According to ML-r2SCAN+rVV10, MnP-type PtSi (210) covered by Pb (111) has an interfacial separation of 2.0 Å.
According to ML-r2SCAN+rVV10, CuAu(101) on LaScO3(100) (orthorhombic perovskite structure) has an interfacial separation of 2.0 Å.